Learned estimates of DFT results for real and hypothetical materials

When a SrHg(100)/6H SiC(10-10) Schottky contact is calculated with ML-r2SCAN+rVV10 with HSE06 band edges (remark: this method failed a lab check), the n-type Schottky barrier is 1.75 eV.
We ran ML-HSE06 + SOC on In0.5Ga0.5Sb/In0.0625Ga0.9375Sb on GaSb(001) (remark: this method failed a lab check) and found that its valence band offset E$_v$(In$_{0.5}$Ga$_{0.5}$Sb) − E$_v$(In$_{0.0625}$Ga$_{0.9375}$Sb) is 0.14 eV.
We ran ML-DFT (r2SCAN) on rhombohedral Hf$_3$Al$_3$Co$_2$W$_4$ [R-3m] and found that its ΔE$_f$ is -0.24 eV atom⁻¹.
When TiCuZn2Ga3Se [R3m] is calculated with ML-r2SCAN+rVV10, the predicted E$_{gap}$ is 0.00 eV.